Rough figures, taken from calculations and perturbed at random

According to approximate HSE06, the 1NN complex of Ge at a site normally held by Al with La substituting for Al in alpha-Al2O3 [R-3c] has a binding energy of the -1 complex of 0.6 eV.
According to approximate HSE06, one F atom in place of a host O atom paired with the C-on-O substitution at nearest-neighbour distance in HfZrO4 [Pc] (an ordered alloy) has a binding energy (positive if they attract) (C_O(-2) + F_O(-1) → C_O–F_O(-3)) of 0.08 eV.
According to approximate HSE06, F on O's site next to F on O's site in α-quartz SiO2 [P3221] has a binding energy of the -2 complex of -1.01 eV.
At the approximate HSE06 level, Zn at a site normally held by Ga and substitutional Ge on the Ga site side by side in β-Ga2O3 [C2/m] shows a binding energy of the pair in charge state +2 of -0.32 eV.